formula  space group  functional  electronic polarisability [Å³ per formula unit]
orthorhombic NiCaF₄  Cmc2₁  ML-HSE  5.28
monoclinic Ge₂Se₅  P2/c  ML-r²SCAN and r²SCAN+rVV10  30.1
tetragonal Ca₅OS₄  I-4m2  ML-r²SCAN  27.2
tetragonal CdAg₂GeTe₄  I-42m  ML-r²SCAN and r²SCAN+rVV10  46.6
monoclinic YMnAgTe₃  Cm  ML-r²SCAN+rVV10 and PBEsol+U  31.8
monoclinic Pb₄Ru₃OF₁₈  C2/m  ML-r²SCAN  41.7
trigonal Fe₂Cd₆Be₃Zr₂Te₁₁  P3₁  ML-r²SCAN and r²SCAN+rVV10  85
triclinic ThMn₃O₈  P1  ML-r²SCAN+U and HSE06  20.7
orthorhombic HgBaGeSe₄  Ama2  ML-HSE  31.5
Si3B10C  Cm  ML-HSE  21.7
SnVO3(PO4)  P-1  ML-r²SCAN+rVV10 and HSE06  13.8
hexagonal CdRbCl₃  P6₃/mmc  ML-HSE  12.7
rhombohedral YNb₃P₆O₂₄  R3  ML-r²SCAN  48.8
monoclinic La₄N₂S₃  C2/c  ML-HSE  31.2
trigonal NiSn₂F₆  P-3  ML-HSE  12.8
LiCoS2  P63/mmc  ML-HSE  9.7
AgCd2Br5  P21/m  ML-r²SCAN and r²SCAN+rVV10  27.6
orthorhombic Sn₂ZnLi₂S₆  Fdd2  ML-r²SCAN and r²SCAN+rVV10  33.8
Cs4MgV2Br12  P63/mmc  ML-HSE  62.4
monoclinic WRb₂O₄  C2/m  ML-HSE  11.2
orthorhombic Sb₂SiSe₇  Cmme  ML-HSE  53.7
orthorhombic HgBa₃O₄  Cmmm  ML-HSE  20.3
triclinic Ir₄Bi₈Cd₃ZnO₂₄  P-1  ML-r²SCAN and HSE06  67
rhombohedral UOCl₄  R3m  ML-HSE  16.9
orthorhombic Ba₃Te₂Se  Immm  ML-HSE  33.2
triclinic VBr₃  P-1  ML-HSE  13.6
C20H38N2O8  P-1  ML-HSE  19.7
tetragonal VCoAg₂S₄  P-42m  ML-r²SCAN+U and HSE06  28.0
BaC2  I4/mmm  ML-r²SCAN  7.3
trigonal AgErSe₂O₈  P-3m1  ML-HSE  16.9
Ga3BiO6  P-1  ML-r²SCAN  16.0
trigonal MnAg₂F₆  P-3  ML-r²SCAN+U and HSE06  12.0